ML estimates for possibly hypothetical materials (not simulated directly)

[ML-HSE06] CaLaNiO₆Ta in Pc: electronic dielectric constant = 4.3
[ML-r²SCAN+rVV10 with HSE06 band edges] Pm-3m K3AuO(110) on P2/c ZnWO4(110): valence band discontinuity ΔEv (positive if higher in K₃AuO) = 3.6 eV
[ML-HSE06] amorphous Ge31Te38As31 (remark: a learned potential made the glass): predicted bandgap energy with band tails omitted = 1.4 eV
[ML-r2SCAN] Sc2Pt9Ge in P4/mmm: compression modulus = 224 GPa
[ML-r²SCAN+D3] non-crystalline As₁₄Ge₁₀Sb₃₃Se₄₃ (remark: a learned potential made the glass): predicted bandgap energy with band tails omitted = 1.3 eV
[ML-r²SCAN and HSE06] BMgNaO₃ in P1: electronic dielectric constant = 2.3
[ML-r2SCAN] HfO₂ with an AlCa metal gate, with 4.5 O/nm² at the interface (remark: a learned potential made the glass; this method failed a lab check): effective work function (EWF) = 3.3 eV
[ML-r2SCAN] TiIr on Cd2SeTe(110): interface energy = 0.7 J/m²
[ML-DD-RSH-CAM] α-Bi₂O₁₁Ti₄, Cu interstitial defect (remark: further charges may be stable): (0/−) CTL above the VBM = 4.1 eV
[ML-r²SCAN+rVV10 with HSE06 band edges] cubic GaAs (100) on a cubic ZnS (110) substrate: valence band discontinuity ΔEv (positive if higher in GaAs) = 1.4 eV
[ML-r²SCAN+rVV10] C₂Cl₂O₂ in Pbca: hole effective mass = 6 mₑ
[ML-r2SCAN] MoNa₆O₆ in R-3m: electronic dielectric constant = 3.2
[ML-r2SCAN] Al₃Ge₂Sr in P4/nmm: compression modulus = 59 GPa
[ML-HSE06] Bi2O3 in P-43n, (110) surface, from the bulk band edges: ionization potential (IP) = 5.9 eV
[ML-PBEsol] Pd₃Pr₆Si₄Sr₉ in R-3: shear modulus = 17 GPa
[ML-r2SCAN] non-crystalline Ti₀.₆₉Y₀.₃₁O₁.₈₄₅ (remark: a learned potential made the glass): ε(0) = 27